* Bi<sub>15</sub>GaV<sub>16</sub>O<sub>64</sub> (I-4m2): ML-HSE06 predicted band gap 3.91 eV
* CaSb<sub>2</sub>F<sub>12</sub> (P-1): ML-HSE06 predicted band gap 7.48 eV